Machine-learning estimates, not calculations

compound	space group	system	functional	remark	result
zinc-blende CdTe	-	Na-on-Cd substitution and the F_i defect on neighbouring sites	ML-estimated HSE06	-	complex binding energy for total charge -1 0.32 eV
MgO	Fm-3m	vacancy-mediated Ge_Mg (V_Mg partner) in the 0 charge state, rock-salt	estimated r2SCAN	-	migration energy 2.64 eV
rutile TiO2	P42/mnm	Ti vacancy directly beside one Sn atom in place of a host Ti atom	ML-predicted HSE06	-	E_B (neutral) 0.03 eV
HfZrO4	Pc	C-on-Zr substitution in the first coordination shell of In at a site normally held by Zr, an ordered alloy	ML-HSE06	-	binding energy (positive if they attract) (C_Zr(0) + In_Zr(-1) → C_Zr–In_Zr(-1)) 0.36 eV
monoclinic HfO2	P21/c	lithium substituting for hafnium paired with a fluorine interstitial	ML-estimated HSE06	-	binding energy with the Fermi level at the host's own trapped hole's level -0.39 eV
wurtzite GaN	P63mc	extra N atom between lattice sites directly beside one Y atom in place of a host Ga atom	surrogate HSE06	-	association energy for Y_Ga(0) + N_i(-1) → Y_Ga–N_i(-1) 0.52 eV
diamond cubic Si	-	Bi_Si-Li_i pair	ML-predicted HSE06	-	association energy for Bi_Si(0) + Li_i(+1) → Bi_Si–Li_i(+1) -0.03 eV
bixbyite In2O3	-	Be_In substitutional defect next to Sn at a site normally held by In	surrogate HSE06	-	Fermi-level-dependent binding energy at the host's own trapped hole's level -0.59 eV
monoclinic ZrO2	-	Cl substituting for O and one W atom in place of a host Zr atom on neighbouring sites	surrogate HSE06	shallow levels aren't counted	+5/+3 level relative to the VBM 0.19 eV
4H-SiC	-	-3 state of N in interstitial configuration	ML-estimated r2SCAN	-	migration barrier 2.55 eV
α-quartz SiO2	-	Mg on Si's site next to Re on Si's site	ML-HSE06	-	pair binding energy (Mg_Si(-1) + Re_Si(+1) → Mg_Si–Re_Si(0)) 2.76 eV
ceria (CeO2)	Fm-3m	Sc on the Ce sublattice and substitutional C on the O site on neighbouring sites	estimated HSE06	shallow levels aren't counted	(+3/+1) level measured from the valence band maximum 2.45 eV
α-Al2O3	-	Cu at an interstitial site and Sc on the Al sublattice on neighbouring sites	estimated HSE06	shallow levels aren't counted	transition level above valence band (+3/+2) 0.82 eV
rhombohedral LaAlO3	R-3c	nearest-neighbor pair of a Cr interstitial and substitutional Sc on the La sublattice	surrogate HSE06	-	binding energy (positive if they attract) (between neutral defects) 0.65 eV
beta-Si3N4	P63/m	first-neighbour pair formed by one Fe atom in place of a host Si atom and the Si vacancy	surrogate HSE06	shallow levels aren't counted	position of the +1/0 level above the VBM 0.37 eV
zinc-blende InP	-	complex of Ba occupying one In site and an extra Be atom between lattice sites at nearest-neighbour separation	ML-predicted HSE06	-	binding energy (Fermi level at the conduction band's bottom) 1.06 eV
bixbyite Y2O3	-	substitutional Ga on the Y sublattice next to a Cu_i interstitial	ML-HSE06	-	binding energy with the Fermi level at the conduction band's bottom 0.38 eV
hexagonal La2O3	P-3m1	nearest-neighbor pair of a W atom occupying a La site and Hf substituting for La	ML-estimated HSE06	-	binding energy (attraction positive) for Hf_La(+1) + W_La(+1) → Hf_La–W_La(+2) 0.26 eV
orthorhombic NiSi	-	S substituting Ni and migrating via a Ni vacancy	surrogate r2SCAN	-	migration barrier 2.13 eV
GaSb	F-43m	vacancy-mediated Mn diffusion, zinc-blende, on Ga's site, paired with a vacancy of Ga, charge 0	ML-r2SCAN	-	migration barrier 1.4 eV
wurtzite AlN	P63mc	Be_Al-N_i pair	ML-estimated HSE06	shallow levels aren't counted	energy of the 0/-1 transition below the conduction band bottom 2.63 eV
zinc-blende ZnS	-	F on S's site next to Y on Zn's site	estimated HSE06	-	binding energy (positive if they attract) (Fermi level at the conduction band's bottom) 1.32 eV
In0.5Ga0.5As, with In and Ga in alternate (001) planes (the real alloy is mostly random)	-	Be_In-Mo_Ga pair	ML-estimated HSE06	-	binding energy (attraction positive) for Be_In(-1) + Mo_Ga(+1) → Be_In–Mo_Ga(0) 0.29 eV
3C-GaP	-	Mn at a Ga site next to a Co_i interstitial	estimated HSE06	-	complex binding energy, Mn_Ga(-1) + Co_i(0) → Mn_Ga–Co_i(-1) 0.95 eV
hafnon (HfSiO4)	-	Mg_Si-Mo_Hf complex	ML-predicted HSE06	-	energy released by the reaction Mg_Si(-2) + Mo_Hf(0) → Mg_Si–Mo_Hf(-2) 0.35 eV
β-Ga2O3	C2/m	Y_Ga-O_i pair	ML-predicted HSE06	-	stabilization energy of the pair in Y_Ga(0) + O_i(-2) → Y_Ga–O_i(-2) 1.04 eV